A fitted model's guesses for materials that may not exist (not first-principles results):

Calculations on cubic BeCd3S4 in P-43m, cubic with ML-hybrid DFT (HSE06) yield an estimated minimum vertical gap between the valence and conduction bands of 2.73 eV.